Ti2Pd3 on a CdTe (001) substrate; ML-r2SCAN; interfacial energy 0.49 J/m^2
CaSi on an AlAs (001) substrate; ML-r2SCAN; interfacial energy -0.30 J/m^2
Sc3In on an AlP (110) substrate; ML-r2SCAN; interfacial energy -0.75 J/m^2
MoRh3 on an InGaAs2 (001) substrate; ML-r2SCAN; interfacial energy 0.69 J/m^2
YH2 on CdZnTe2(001); ML-r2SCAN; interfacial energy -0.49 J/m^2
Ti3SiC2 on AlGaSb2(001); ML-r2SCAN; interfacial energy -0.23 J/m^2
LaPd5 on a Si (100) substrate, with P segregated at the interface; ML-r2SCAN; interfacial energy -0.96 J/m^2
Zr3Ga2 on ZnO(000-1); ML-r2SCAN; interfacial energy -4.11 J/m^2